Properties predicted by machine learning for known or invented materials (not calculations)

Au2Bi on Si(001), with segregated Hf
functional: ML-r2SCAN
specific interfacial energy: 0.30 J m-2

Bi11Sn6 (Amm2, #38), neutral Bi vacancy (V_Bi), at the Bi-rich extreme
functional: ML-r2SCAN
E_form: 0.29 eV

CuPdO3 (P-1, #2)
functional: ML-r2SCAN
ΔE_f: -0.57 eV/atom

N17H15ClO (C2, #5)
functional: ML-r2SCAN+rVV10
estimated bandgap: 2.59 eV

ZnGaAsS (R3m), F on S's site
functional: ML-r2SCAN with HSE06 band edges
remark: further charges may be stable
(0/−) acceptor level above the valence band: 1.22 eV

amorphous Y-Si-O (cation ratio Y:Si = 53:47)
functional: ML-r2SCAN
remark: a learned potential made the glass
E_form: -3.40 eV/atom

Rb9Ac6Y2BiSe18 (P-1, #2)
functional: ML-r2SCAN+rVV10
ΔE_f: -1.91 eV/atom

Ga6Ag2Sb3PS12 (P-1, #2), Cu in an interstitial position (Cu_i), under the most favorable growth conditions for the defect
functional: ML-r2SCAN with HSE06 band edges
remark: further charges may be stable
formation energy with the Fermi level at midgap: 0.79 eV